Estimates, from a fitted model

# ML-estimated ΔH_f [eV/atom]
NNa₃Nb₃O₁₂Rb: -2.3
TbNbTe4: -0.9
H₂Li₂Na₂O₁₀Te₃: -1.5
intermetallic Sc₂V: -0.01
intermetallic BeEr₂: -0.08
niobium nickel arsenide (NbNiAs) (Pnma): -0.59
niobium molybdenum oxide (Nb₁₂MoO₃₃): -2.8
MnI: -0.51
rubidium telluride (Rb₂Te₅): -0.56
sodium manganese oxide (Na₂MnO₃): -1.9
PSb₃: -0.01
LiSb: -0.44
Ru₅Sb₂: -0.06
vanadium gold phosphide (V₃AuP): -0.48
H₁₂I₂Ni₇: -0.05
K4NaP2S6F3: -1.6
YF2: -3.7
CuCl₀.₉₂Br₀.₀₈: -0.69
cesium zinc gallium telluride (CsZn₃Ga₇Te₁₄): -0.54
GdO3: -2.5
YMo2: 0.01
LiAlH₂CO₅: -2.1
intermetallic InCo₃: 0.02
AsKO₄Si: -2.4
NaLuBr4: -2.0
In8Se9: -0.57
F₄P: -2.5
zinc iron gallium oxide (Zn₀.₉₅₀₆Fe₀.₀₁₉₄Ga₁.₉₈O₄): -2.2
Rb3PS4: -1.2
H₂MgSe₂: -0.62
Ag₇AsSe₁₂Zr₃: -0.67
thallium lead oxide (Tl₂Pb₂O₇): -0.9